formula & space group & case & method & energy of formation [eV] \\
\hline
TiCr$_{2}$Ir$_{6}$Os$_{6}$Au & P$\bar{6}$m2 & neutral Cr vacancy, Cr-rich growth conditions & ML-r²SCAN & 2.77 \\
BaCaMnTe$_{3}$ & Cmcm & neutral Te vacancy, Te-rich growth conditions & ML-r²SCAN+rVV10 & 3.65 \\
Au$_{3}$Sn$_{4}$ & R$\bar{3}$m & neutral Au vacancy, Au-rich growth conditions & ML-r²SCAN & 0.74 \\
Y$_{3}$RuGa$_{3}$Sn$_{2}$ & P$\bar{6}$2m & neutral Ru vacancy, Ru-rich growth conditions & ML-r²SCAN & 2.04 \\
CuHf$_{6}$N$_{4}$ & P$\bar{3}$m1 & neutral N vacancy, N-rich growth conditions & ML-r²SCAN & 3.68 \\
SnB12 & Fm-3m & neutral Sn vacancy, Sn-rich & ML-r²SCAN & 1.20 \\
C$_{16}$H$_{20}$O$_{2}$P$_{2}$ & F$\bar{4}$3m & neutral C vacancy, C-rich growth conditions & ML-r²SCAN & 0.19 \\
YbAgO$_{2}$ & R$\bar{3}$m & neutral Yb vacancy, Yb-rich growth conditions & ML-r²SCAN & 10.19 \\
Sb$_{2}$CO$_{3}$ & P2$_{1}$/m & neutral C vacancy, C-rich growth conditions & ML-r²SCAN & 2.68 \\
Ga$_{2}$SnBi$_{4}$Te$_{10}$ & P$\bar{1}$ & neutral Sn vacancy, Sn-rich growth conditions & ML-r²SCAN+rVV10 & 1.16 \\
Sc$_{4}$NbN$_{5}$ & I4/m & neutral N vacancy, N-rich growth conditions & ML-r²SCAN & 3.82 \\
Zn$_{2}$Sn$_{2}$AsP$_{3}$ & C2 & neutral Zn vacancy, Zn-rich growth conditions & ML-r²SCAN+rVV10 & 2.91 \\
Ta$_{49}$Ge$_{23}$ & P422 & neutral Ta vacancy, Ta-rich growth conditions & ML-r²SCAN & -0.12 \\
Ti$_{3}$Co$_{2}$Ni & P$\bar{3}$m1 & neutral Co vacancy, Co-rich growth conditions & ML-r²SCAN & 1.50 \\
La3Ge & P42/n & neutral La vacancy, La-rich & ML-r²SCAN & 1.55 \\
Sr$_{6}$Sc$_{2}$Sb$_{4}$N$_{3}$ & P2/m & neutral Sb vacancy, Sb-rich growth conditions & ML-r²SCAN & 1.30 \\